Estimates from a network trained on simulations for real and hypothetical materials.

[ML-r2SCAN shifted to the HSE06 gap] tetragonal F4NaSc [#88]: Abbe number = 84
[ML-r2SCAN shifted to the HSE06 gap] trigonal F24GeMg4Zn2Zr2 [#164]: Abbe number = 93
[ML-r2SCAN+rVV10 shifted to the HSE06 gap] trigonal AgBr4NaSr [#156]: Abbe number = 29.9
[ML-r2SCAN+U shifted to the HSE06 gap] trigonal FeGdO6W [#163]: Abbe number = 19.5
[ML-r2SCAN shifted to the HSE06 gap] tetragonal CeMgMo2O14Pa2 [#127]: Abbe number = 16.9
[ML-r2SCAN+rVV10 shifted to the HSE06 gap] TlSnClF2 [P21/m]: Abbe number = 17.0
[ML-r2SCAN shifted to the HSE06 gap] monoclinic Ba6F8HgI2O2 [#4]: Abbe number = 30.4
[ML-r2SCAN shifted to the HSE06 gap] monoclinic CsF4K2 [#14]: Abbe number = 25.3
[ML-r2SCAN+rVV10 shifted to the HSE06 gap] CsErMgCl6 [P312]: Abbe number = 46.4
[ML-r2SCAN+rVV10 shifted to the HSE06 gap] B4H3BrO4 [P-1]: Abbe number = 48.5
[ML-r2SCAN shifted to the HSE06 gap] monoclinic AlB6CaO13Tb [#14]: Abbe number = 79
[ML-r2SCAN shifted to the HSE06 gap] CuNbO4 [P21/c]: Abbe number = 4.71
[ML-r2SCAN+rVV10 shifted to the HSE06 gap] monoclinic Ba3Cd6O4S3Te2 [#11]: Abbe number = 10.9
[ML-r2SCAN+rVV10 shifted to the HSE06 gap] orthorhombic F5RbTe [#62]: Abbe number = 50.7
[ML-r2SCAN+rVV10 shifted to the HSE06 gap] tetragonal NiPRbS4 [#136]: Abbe number = 17.6
[ML-r2SCAN shifted to the HSE06 gap + spin-orbit coupling] monoclinic K4PbSe6Si2 [#5]: Abbe number = 7.2
[ML-r2SCAN+rVV10 shifted to the HSE06 gap] monoclinic C9H8MgO6 [#4]: Abbe number = 23.1
[ML-r2SCAN shifted to the HSE06 gap] tetragonal Al4Co2HfO13Pb2 [#123]: Abbe number = 22.7
[ML-r2SCAN+U+rVV10 shifted to the HSE06 gap] orthorhombic BrHMnO [#62]: Abbe number = 36.1
[ML-r2SCAN+rVV10 shifted to the HSE06 gap] Fr2SbPCl12 [Cm]: Abbe number = 16.2
[ML-r2SCAN+rVV10 shifted to the HSE06 gap] monoclinic La2O7Si2 [#14]: Abbe number = 60.2
[ML-r2SCAN shifted to the HSE06 gap] monoclinic As2Li2O8Th [#14]: Abbe number = 53.3
[ML-r2SCAN+U shifted to the HSE06 gap] orthorhombic CaO10P2V2 [#43]: Abbe number = 26.8
[ML-r2SCAN shifted to the HSE06 gap] monoclinic F7FeGe [#4]: Abbe number = 46.6
[ML-r2SCAN shifted to the HSE06 gap] orthorhombic F6HgSr2 [#71]: Abbe number = 61.0
[ML-r2SCAN+rVV10 shifted to the HSE06 gap] triclinic LiHfH16C7N9 [#2]: Abbe number = 31.9
[ML-r2SCAN shifted to the HSE06 gap] tetragonal F8Sr2Zr [#121]: Abbe number = 91
[ML-r2SCAN shifted to the HSE06 gap] tetragonal CeF8Hg2 [#121]: Abbe number = 19.3
[ML-r2SCAN shifted to the HSE06 gap] monoclinic BrH2IMg2O2 [#10]: Abbe number = 37.3
[ML-r2SCAN shifted to the HSE06 gap] rhombohedral Ba3O6RbTa [#167]: Abbe number = 34.6
[ML-r2SCAN shifted to the HSE06 gap] tetragonal BaF8Na2Sn [#119]: Abbe number = 86
[ML-r2SCAN shifted to the HSE06 gap] tetragonal Be6O8Si [#121]: Abbe number = 101